Rough figures, taken from calculations and perturbed at random.

For a LaScO3/Ba0.5Ca0.5SnO3 heterostructure (substrate: LaScO3(001)) (remark: this method failed a lab check: barrier for electrons), we find the approximate dielectric-dependent hybrid + spin-orbit coupling conduction band lineup (second layer measured from the first layer) to be about -2.8 eV.
Approximate HSE06 + spin-orbit coupling predicts the conduction band lineup (second layer measured from the first layer) for an Al0.75Ga0.25As0.5625Sb0.4375/AlAsSb (Sb fraction 0.4375) heterostructure (substrate: InP(001)) to be about 0.03 eV.
For a Ge/Si0.15625Ge0.8125Sn0.03125 heterostructure (substrate: Ge(001)), approximate HSE06 + spin-orbit coupling gives the conduction band lineup (second layer measured from the first layer) as about -0.11 eV.
For the conduction band lineup (second layer measured from the first layer) for a β-(Al0.75Ga0.25)2O3/β-Al1.25In0.25Ga0.5O3 heterostructure (substrate: β-Al1.25In0.25Ga0.5O3(010)), the approximate dielectric-dependent hybrid + spin-orbit coupling value is about -1.10 eV.
Density functional theory with approximate dielectric-dependent hybrid + spin-orbit coupling puts the conduction band lineup (second layer measured from the first layer) for β-Al1.5In0.25Ga0.25O3/β-AlIn0.5Ga0.5O3 on β-Ga2O3(001) at -0.8 eV.
The conduction band lineup (second layer measured from the first layer) obtained with approximate HSE06 + spin-orbit coupling for a GaAs/AlPSb (Sb fraction 0.25) heterostructure (substrate: GaAs(001)) is about -0.37 eV.
With approximate HSE06 + spin-orbit coupling, the conduction band lineup (second layer measured from the first layer) for an AlGaSb (Al fraction 0.75)/Zn0.9375Mg0.0625Se0.1875Te0.8125 heterostructure (substrate: GaSb(110)) (remark: this method failed a lab check: barrier for electrons) is -0.05 eV.
The conduction band lineup (second layer measured from the first layer) for AlAs0.125Sb0.875/Al0.0625Ga0.9375Sb on GaSb(001), according to approximate HSE06 + spin-orbit coupling, is about -0.2 eV.
For the conduction band lineup (second layer measured from the first layer) for CdTe/InSb on InSb(110) (remark: this method failed a lab check: barrier for electrons), the approximate HSE06 + spin-orbit coupling value is -0.47 eV.
In approximate HSE06 + spin-orbit coupling, the conduction band lineup (second layer measured from the first layer) associated with a GaAsP (P fraction 0.5)/AlGaAs (Al fraction 0.625) heterostructure (substrate: GaAs(001)) is 0.04 eV.
For an AlAsP (P fraction 0.625)/InGaP (In fraction 0.25) heterostructure (substrate: AlP(110)), we find the approximate HSE06 + spin-orbit coupling conduction band lineup (second layer measured from the first layer) to be about 0.49 eV.
For reference, the approximate HSE06 + spin-orbit coupling conduction band lineup (second layer measured from the first layer) for In0.5Al0.5As/Al0.4375Ga0.5625As0.0625Sb0.9375 on AlAs0.1875Sb0.8125(001) is 0.4 eV.
For an In0.125Al0.875As0.375P0.625/InAlP (In fraction 0.3125) heterostructure (substrate: GaAs(001)), approximate HSE06 + spin-orbit coupling gives the conduction band lineup (second layer measured from the first layer) as about 0.0 eV.
For Cd0.1875Mg0.8125Se/MgSe0.8125Te0.1875 on InP(001), we find the approximate HSE06 + spin-orbit coupling conduction band lineup (second layer measured from the first layer) to be 0.42 eV.
As for Ge/AlAs0.875P0.125 on GaAs(110) (remark: this method failed a lab check: barrier for electrons), the conduction band lineup (second layer measured from the first layer) with approximate HSE06 + spin-orbit coupling comes out at -0.04 eV.
